Estimates, from a fitted model

Columns: ML-estimated bandgap [eV]; ML-estimated Debye θ [kelvins]; ML-estimated melting temperature [kelvin]
CrPrN₃: 1.02 487 1836
Mg₂EuAs₂: 1.17 305 1737
Eu0.4Sn0.6S [Pnma]: 1.10 234 1299
Pb₂EuO₅: 2.01 274 1512
Li₀.₀₆K₀.₉₄F: 10.42 331 1051
AgAuBr₄.₅Cl₁.₅Cs₂: 1.54 120 701
LiFeBr₄O₁₂: 2.78 279 582
FeHCl2: 3.45 226 560